## a-Ge46Se39Te15
ML-r2SCAN with HSE06's shift results
remark: a learned potential made the glass; this method failed a lab check
predicted Tauc band gap: 0.7 eV

## GeSe monolayer supported on Ru(10-10)
ML-r2SCAN+rVV10 with HSE06 band edges results
remark: this method failed a lab check
n-type Schottky barrier: 0.7 eV

## BaCaCuGa (space group P-3m1)
ML-r2SCAN+rVV10 results
Drude plasma frequency: 2.7 eV

## NdYB2N4 (space group R32)
ML-r²SCAN results
shear modulus: 71 GPa

## Ag(001)/LaPO4(010) (monazite type) interface
ML-r2SCAN+rVV10 with HSE06 band edges results
n-type Schottky barrier: 3.4 eV

## Na2HgGeTe4 (space group I-42m), (001) surface, from the bulk band edges
ML-r²SCAN results
ionization potential (IP): 4.4 eV

## monoclinic Ba2TiO4(001)/hexagonal GaN(11-20) interface
ML-r2SCAN+rVV10 results
remark: this method failed a lab check
work of separation W_sep: 1.0 J m⁻²

## α-Co2Si(100)/MoSi2-type OsAl2(001)
ML-r2SCAN+rVV10 with HSE06 band edges results
remark: this method failed a lab check
n-type Schottky barrier: 0.6 eV